Estimates for ideal, clean interfaces

Compound & Theory & Remark & Work of separation [J m-2] \\
\hline
PtCoO$_{2}$ (11-20) [R-3m] on SrCl$_{2}$ (111) [Fm-3m] & surrogate r²SCAN+rVV10 & this method failed a lab check: work of separation & 0.6 \\
ScB$_{12}$ (110) [Fm-3m] on TlCl (110) [Pm-3m] & surrogate r²SCAN+rVV10 & this method failed a lab check: work of separation & 1.19 \\
P4/nmm SnO(001) on R-3m NaHoS2(10-11) & surrogate r²SCAN+rVV10 & - & 0.3 \\
Pm-3m Pd3Sn(100) on P-3m1 MgBr2(0001) & surrogate r²SCAN+rVV10 & this method failed a lab check: work of separation & 0.51 \\
Ti$_{2}$GaN (10-11) [P6$_{3}$/mmc] on MoP (10-11) [P-6m2] & surrogate r²SCAN+rVV10 & - & 3.37 \\
WTe$_{2}$ (001) [Pmn2$_{1}$] on RhTe (10-10) [P6$_{3}$/mmc] & surrogate r²SCAN+rVV10 & - & 0.32 \\
Nb$_{2}$Se$_{3}$ (10-1) [P2$_{1}$/m] on Ni$_{2}$Si (100) [Pnma] & surrogate r²SCAN+rVV10 & - & 1.6 \\
P4/nmm LaOBr(001) on Pm-3m ScF3(110) & surrogate r²SCAN+rVV10 & - & 0.61 \\
WC (11-20) [P-6m2] on Ba$_{5}$Nb$_{4}$O$_{15}$ (0001) [P-3m1] & surrogate r²SCAN+rVV10 & this method failed a lab check: work of separation & 1.97 \\
LaSn$_{3}$ (100) [Pm-3m] on Ni$_{2}$Ge (100) [Pnma] & surrogate r²SCAN+rVV10 & - & 2.16 \\
Fm-3m Au(110) on Pa-3 CuS2(110) & surrogate r²SCAN+rVV10 & - & 1.3 \\
TaAs (001) [I4$_{1}$md] on SrNb$_{6}$O$_{16}$ (010) [Amm2] & surrogate r²SCAN+rVV10 & this method failed a lab check: work of separation & 2.9 \\
HfN (100) [Fm-3m] on Sc$_{4}$C$_{3}$ (100) [I-43d] & surrogate r²SCAN+rVV10 & this method failed a lab check: work of separation & 2.96 \\
PdCoO$_{2}$ (0001) [R-3m] on IrGe (001) [Pnma] & surrogate r²SCAN+rVV10 & - & 4.05 \\
CuInSe$_{2}$ (103) [I-42d] on CaSnF$_{6}$ (01-12) [R-3] & surrogate r²SCAN+rVV10 & - & 0.44 \\
Ti$_{3}$Al (20-21) [P6$_{3}$/mmc] on Ag (111) [Fm-3m] & surrogate r²SCAN+rVV10 & - & 2.94 \\
I4/mmm In(101) on F-43m TiCoSb(110) & surrogate r²SCAN+rVV10 & this method failed a lab check: work of separation & 1.76 \\
Pm-3n V3Ge(110) on Im-3m Nb(110) & surrogate r²SCAN+rVV10 & - & 4.83 \\
Cs (110) [Im-3m] on MgRh$_{2}$O$_{4}$ (110) [Fd-3m] & surrogate r²SCAN+rVV10 & this method failed a lab check: work of separation & 1.8 \\
Nb$_{5}$Te$_{4}$ (100) [I4/m] on GeSe (001) [Pnma] & surrogate r²SCAN+rVV10 & this method failed a lab check: work of separation & 0.29 \\
MoP$_{2}$ (010) [Cmc2$_{1}$] on Sn (100) [I4$_{1}$/amd] & surrogate r²SCAN+rVV10 & - & 1.14 \\
YSi$_{2}$ (10-11) [P6/mmm] on YB$_{4}$ (100) [P4/mbm] & surrogate r²SCAN+rVV10 & - & 2.17 \\
Au (111) [Fm-3m] on CuCrO$_{2}$ (11-20) [R-3m] & surrogate r²SCAN+rVV10 & this method failed a lab check: work of separation & 1.43 \\
V$_{3}$Ge (100) [Pm-3n] on KZnF$_{3}$ (100) [Pm-3m] & surrogate r²SCAN+rVV10 & this method failed a lab check: work of separation & 1.72 \\
Cu (100) [Fm-3m] on CaNb$_{2}$O$_{6}$ (010) [Pbcn] & surrogate r²SCAN+rVV10 & this method failed a lab check: work of separation & 1.01 \\
Pd$_{13}$Te$_{3}$ (111) [Fd-3m] on MnTiO$_{3}$ (0001) [R-3] & surrogate r²SCAN+rVV10 & this method failed a lab check: work of separation & 1.52 \\
CuScO$_{2}$ (10-10) [P6$_{3}$/mmc] on SrS (100) [Fm-3m] & surrogate r²SCAN+rVV10 & - & 0.49 \\
SrMg (100) [Pm-3m] on Ti (10-11) [P6$_{3}$/mmc] & surrogate r²SCAN+rVV10 & - & 2.13 \\
Li$_{3}$Sb (110) [Fm-3m] on Ba$_{2}$ZnAs$_{2}$ (010) [Ibam] & surrogate r²SCAN+rVV10 & - & 0.56 \\
Al (111) deposited on ZnAl$_{2}$O$_{4}$ (001) (spinel type) & surrogate r²SCAN+rVV10 & this method failed a lab check: a work of adhesion's change between two substrates & 0.96 \\
FeRh (100) [Pm-3m] on ZrTe$_{3}$ (001) [P2$_{1}$/m] & surrogate r²SCAN+rVV10 & - & 1.73 \\
P4/nmm LaOF(100) on Cmcm InI(010) & surrogate r²SCAN+rVV10 & - & 0.58 \\